Estimated by a model fitted to DFT

ML-estimated HSE gives N_C–Al_C in 4H-SiC in P63mc a binding energy (positive if they attract) (Al_C(-1) + N_C(+1) → Al_C–N_C(0)) of 0.74 eV.